orthorhombic Cr3MnBa2O7 in Pmmm | ML-r²SCAN+U | second-order elastic constant C13 73 GPa
monoclinic Zn2CuZr8 in C2/m | ML-r²SCAN | second-order elastic constant C13 73 GPa
tetragonal Ir2Ca7BaN6 in P-4m2 | ML-r²SCAN | second-order elastic constant C13 43 GPa
orthorhombic Ti2Ir3In in Pmm2 | ML-r²SCAN | second-order elastic constant C13 152 GPa
ThCo2Sn2 in P4/nmm | ML-r²SCAN | second-order elastic constant C13 88 GPa
tetragonal InEuAs2 in I4/mmm | ML-r²SCAN+rVV10 | second-order elastic constant C13 31 GPa
PtGe3In2 in P1 | ML-r²SCAN | second-order elastic constant C13 53 GPa
hexagonal Pd6NbV in P-6m2 | ML-r²SCAN | second-order elastic constant C13 123 GPa